Estimates, from a fitted model

For each compound: ML-estimated refractive index; ML-estimated band gap [electronvolts]
K3Si3B2S3N5: 1.87 4.41
AlLiS2: 2.05 4.84
Dy2SrGe2Se5S3: 2.59 2.07
ScSbO3: 2.10 3.60
SeW2O3: 3.07 1.29
K4SmPt2I15: 2.48 1.42
ZnNaCl3: 1.60 5.84
ErScS3: 2.71 2.15